# Surrogate-model predictions for possibly hypothetical materials (not calculations)

Q: What does ML-r2SCAN give for La2Pt4ZnGe3 (P-4m2)?
A: The ΔE_f is -0.99 eV atom⁻¹.

Task: estimate the ML-r2SCAN+rVV10 result for monolayer WS2 on Ag(111).
Answer: work of separation without relaxation 0.63 J/m²

Task: estimate the ML-RPBE result for Nb4PtC2(111) surface (No. 63).
Answer: energy of oxygen adsorption with the revised Perdew–Burke–Ernzerhof (RPBE) functional -2.18 eV

Q: What does ML-r2SCAN+rVV10 with HSE06 band edges give for monolayer WSSe (S side down) on Ni(111) (remark: this method failed a lab check)?
A: The electron barrier height is 0.69 eV.

Q: What does ML-r2SCAN+rVV10 give for Ba11Nb6S28 (P1) (at 300 K)?
A: The monoisotopic lattice thermal conductivity is 0.72 W/m-K.

Q: What does ML-r2SCAN give for Zr3Ti7SnSb12Pd13 (C2/m) (remark: without LO-TO splitting)?
A: The highest phonon wavenumber at q = 0 (without LO–TO splitting) is 262 1/cm.

Q: What does ML-r2SCAN with hybrid band edges give for an Al0.9Ba0.1O1.45 gate dielectric on 4H-SiC (remark: a learned potential made the glass; this method failed a lab check)?
A: The ΔE_c (barrier for electrons) is 0.97 eV.

Q: What does ML-HSE06 give for Se_Sc in scandium(III) selenide (No. 148) (remark: further charges may be stable)?
A: The (+1/0) donor level above the valence band is 0.52 eV.

Q: What does ML-HSE06 + spin-orbit coupling give for the AlSb0.4375As0.5625–In0.4375Al0.1875Ga0.375As0.5Sb0.5 heterointerface (substrate: GaAs(001)) (remark: this method failed a lab check)?
A: The barrier height for electrons going from AlAs0.5625Sb0.4375 to In0.4375Al0.1875Ga0.375As0.5Sb0.5 is -0.05 eV.

Task: estimate the ML-r2SCAN+rVV10 result for (C12H14O2)Br2 (P-1).
Answer: CBM effective mass 4.2 m_0

Q: What does ML-r2SCAN+rVV10 give for N10H10O2S2 (No. 15)?
A: The estimated band-gap energy is 3.95 eV.

Q: What does ML-HSE06 give for Li4Ag4TePb3Cl24 (Cmc21)?
A: The estimated band-gap energy is 1.36 eV.